# Learned estimates of DFT results (not simulated directly)

Calculations on the tetragonal HgPdMo2O8 (114) surface [No. 84] with ML-r2SCAN yield a surface energy γ of 0.3 J/m^2.
With ML-r2SCAN+rVV10, we obtain for the monoclinic In3SbSe3 (31-1) surface [No. 8] a surface energy γ of 0.5 J/m^2.